Within ML-r²SCAN, CaWGe [I4/mmm] is found to have a sound velocity vT (shear mode) of 2.50 km s⁻¹.

Within ML-r²SCAN, Li4ZnO3 [R-3] is found to have a cohesive energy Ec of 3.93 eV/atom.

Within ML-r²SCAN, TiMo3B4 [Amm2] is found to have a net magnetization of 0.034 T.

Lu5S2Se4 [R-3m] was studied in ML-r2SCAN+rVV10, where its ħω_p (intraband, unscreened) equals 3.68 eV.

CrNi8 [I4/mmm] was studied in ML-r²SCAN, where its net spin moment equals 0.625 Bohr magnetons per atom.

Within ML-r²SCAN, Na3Sr4YI8N2 [R-3m] is found to have an effective hole mass parallel to the ab plane of 2.86 m_e.

Within ML-r²SCAN, BiCd2SbO6 [R3] is found to have an absolute infrared intensity of the most intense band of 2291 km/mol.

Within ML-r²SCAN, Ho3Cu9Ga2 [Immm] is found to have a ρλ product along the best axis of 11.3 ×10⁻¹⁶ Ω m².

Within ML-r2SCAN shifted to the HSE06 gap, rubidium beryllium fluoroborate [R32] is found to have a threshold energy for direct absorption of 1 per micrometer of 8.68 eV.

YV6Zn2Ge4 [P6/mmm] was studied in ML-r²SCAN, where its ratio of absorption cross-section to particle volume for a small sphere suspended in water at wavelengths of 400 to 700 nm equals 13.8 μm²/μm³.

Within ML-r2SCAN+rVV10, rhombohedral PtTe (0001) on a tetragonal FeF2 (110) substrate is found to have a shortest interfacial contact distance of 2.88 Å.

Within ML-r2SCAN+rVV10, Ba3SrGe4Se8 [P1] is found to have a 13 component of the elastic stiffness tensor in Voigt notation of 24 GPa.

Within ML-r2SCAN+rVV10, Fddd Sc2Se3(001) on I41/a SrMoO4(001) is found to have an interface dipole potential step ΔV of 0.87 eV.

Al14V4Ag11Pd6 [R-3m] was studied in ML-r²SCAN, where its density of states at the Fermi level equals 0.303 per eV per atom.

Within ML-r2SCAN+U, Ag3BiV2O8 [C2/c] is found to have a relative change in magnetic moment per unit volumetric strain, (dM/M)/(dV/V) of 0.18.

Within ML-r²SCAN, YCuSb [P-6m2] is found to have a net magnetization of 0.043 T.